Ba₆Bi₂SbSi (space group P2₁/c)
functional: ML-r2SCAN shifted to the HSE06 gap with spin–orbit coupling
photovoltaic efficiency limit of a 0.5 μm film from direct optical transitions: 16.7 %

Li₅NBr₂ (space group R3̄m)
functional: ML-DFT-r2SCAN
electron effective mass in the ab plane: 0.40 m₀

Ca6Sm18Al8Bi3Sb (space group C2)
functional: ML-DFT-r2SCAN
smallest eigenvalue of the unscreened plasma frequency tensor: 1.01 eV

VWO₄ (space group Pbcn)
functional: ML-r2SCAN+U
universal anisotropy index A^U: 0.49

Hf2CuRu (space group Pmm2)
functional: ML-DFT-r2SCAN
interband ε2 at 1.5 eV: 24.1

BaZn(SO₄)₂ (space group R3̄), at 300 K
functional: ML-DFT-r2SCAN
50% thermal conductivity accumulation frequency: 55.5 cm^-1

CuZnSnO₄ (space group P1)
functional: ML-DFT-r2SCAN
minimum lattice thermal conductivity: 1.28 W/(m·K)

Cs2YPuO6 (space group Fm-3m)
functional: ML-DFT-r2SCAN
energy offset of the next same-spin conduction band: 0.01 eV

CsAcSe₂ (space group R3̄m)
functional: ML-r2SCAN+rVV10
hole effective mass in the ab plane: 1.00 m₀

LiHfVCoCl₉ (space group P2/m)
functional: ML-r2SCAN+U+rVV10 shifted to the HSE06 gap
Abbe's number: 27.2

Y₈GaTe₄O₃ (space group R3̄m)
functional: ML-r2SCAN+rVV10
interband ε2 at 1.5 eV: 10.8

Ba₃NiMnO₆ (space group P1)
functional: ML-r2SCAN+U
phonon free energy at 50 K: 52.0 meV/atom

BaMnV₂O₈ (space group P3̄)
functional: ML-r2SCAN+U shifted to the HSE06 gap
nc(589 nm): 2.28

Cd₄ScMoO₈ (201) (space group P2/m), from the bulk band edges
functional: ML-r2SCAN+U
EA: 3.98 eV

KYbSe₂ (potassium ytterbium diselenide) (space group P6₃/mmc)
functional: ML-r2SCAN+rVV10
luminous transmittance of a 10 nm thick film: 91 %

Na₃Sc₃HfSe₈ (space group R3̄m)
functional: ML-DFT-r2SCAN
electron m* (∥ c): 1.79 m₀